Estimated by a model fitted to DFT

When the Cd-F pair (Cd$_{\mathrm{Zr}}$–F$_{\mathrm{i}}$) in monoclinic ZrO$_2$ (#14) is calculated with ML-estimated hybrid DFT (HSE06) (remark: shallow levels aren't counted), the (0/1−) defect level above the top of the valence band is 0.96 eV. When the B-Ga pair (BSi–GaC) in 4H-SiC (#186) is calculated with estimated hybrid DFT (HSE06) (remark: shallow levels aren't counted), the (1+/0) defect level above the top of the valence band is 0.71 eV. We ran surrogate hybrid DFT (HSE06) on the As-Nb pair (AsO–NbHf) in m-HfO$_2$ (remark: shallow levels aren't counted) and found that its (2+/0) defect level above the top of the valence band is 2.09 eV. When the Nb-Sc pair (NbGa–ScGa) in GaN is calculated with ML-estimated hybrid DFT (HSE06) (remark: shallow levels aren't counted), the (1+/0) defect level above the top of the valence band is 2.71 eV.